ML-r2SCAN gives a neutral Y vacancy in Hf4PtY2 (P6222) (Y-rich) a formation energy E_f of 2.84 eV. ML-r2SCAN+rVV10 with HSE06 band edges gives MgSe (100) [Fm-3m] grown on CsCl (110) [Pm-3m] a VBO (MgSe relative to CsCl) of 2.68 eV. ML-r2SCAN+rVV10 with HSE06 band edges predicts that F-43m AgI(110) on P21/c As2S3(010) has a VBO (AgI relative to As2S3) of 0.56 eV. ML-r2SCAN gives cubic Ba1 Na2 O4 Si1 (P2_13) a predicted E_gap of 4.55 eV. ML-r2SCAN predicts that triclinic B2 In1 O6 Sc1 (P-1) has a predicted E_gap of 4.64 eV. ML-r2SCAN with HSE06's shift gives amorphous germanium-arsenic-tellurium-sulfur (17 at.% Ge, 19 at.% As, 53 at.% Te and 11 at.% S) (remark: a learned potential made the glass; this method failed a lab check) a predicted Tauc gap of 0.74 eV. ML-r2SCAN predicts that Er3Si5 on ZnSe (001) has an interfacial energy of -0.56 J m-2. ML-r2SCAN predicts that tetragonal Ag1 As4 Ni3 Sr2 (P-4m2) has an ωp of 3.72 eV. ML-r2SCAN with HSE06 band edges predicts that Ca5Ge3 on Si(001), with segregated Al (remark: this method failed a lab check) has an n-type barrier height of 0.59 eV. an ML model of a dielectric-dependent hybrid + SOC predicts that the junction between KTaO3 and KTaxSb1−xO3 (x = 0.5), (001) orientation, at the in-plane lattice constant of LSAT (remark: this method failed a lab check) has a CBO (KTa0.5Sb0.5O3 relative to KTaO3) of 1.33 eV. ML-r2SCAN with HSE06's shift gives amorphous indium-tellurium-sulfur (15 at.% In, 58 at.% Te and 27 at.% S) (remark: a learned potential made the glass; this method failed a lab check) a predicted Tauc gap of 0.67 eV. ML-r2SCAN+rVV10 with HSE06 band edges gives Pm-3m NbRh3(111) on F-43m ZnTe(110) (remark: this method failed a lab check) an n-type barrier height of 0.81 eV. ML-r2SCAN+rVV10 gives the (101) monoclinic O5 Sb1 V1 surface (C2/c) an IP of 8.22 eV. ML-r2SCAN gives a-Y23.2Zr8.8Hf2.6Ta2.2O63.2 (remark: a learned potential made the glass) a static k value of 20.4. ML-r2SCAN predicts that rhombohedral Cr2 N3 Ti1 (R-3m) has a bulk modulus B of 269 GPa. ML-r2SCAN predicts that the (10-11) hexagonal Hg3 La1 Pd2 surface (P6/mmm) has an electron work function of 4.04 eV. ML-r2SCAN predicts that O and Rh on each other's sites in YRh(BO3)2 (R-3) (charge: 0) has an energy cost of swapping two nearby atoms of 8.38 eV. ML-r2SCAN gives SrAlIO6 (P312) (remark: without LO-TO splitting) an ω_max(Γ) of 744 cm^-1. ML-r2SCAN with HSE06's shift gives a-Nb21.5La5.2Si2.1Ta1.5O69.7 (remark: a learned potential made the glass; this method failed a lab check) a predicted Tauc gap of 4.31 eV. ML-r2SCAN gives orthorhombic Hf1 Ni6 Si6 (Immm) an elastic shear modulus of 104 GPa. ML-r2SCAN gives ZnAs5 (P21) a bulk modulus B of 46.1 GPa. ML-r2SCAN+rVV10 predicts that amorphous Hf69Al31 oxide (remark: a learned potential made the glass) has an E-modulus of 155 GPa. ML-r2SCAN+rVV10 with HSE06 band edges gives 1L BiOBr/Rh (100) (remark: this method failed a lab check) an n-type barrier height of -0.38 eV. ML-r2SCAN predicts that triclinic Cu2 Hf1 O8 Tc1 (P-1) has an elastic shear modulus of 64 GPa.